Predictions of a model fitted to DFT for real and hypothetical materials (not simulated directly)

ML-r²SCAN+rVV10 run on cerium ditelluride [P2/c] finished: formation energy = -1.49 eV/atom
ML-r²SCAN+U and HSE06 run on AgBiMgO8P2 [P-1] finished: static dielectric constant = 13.7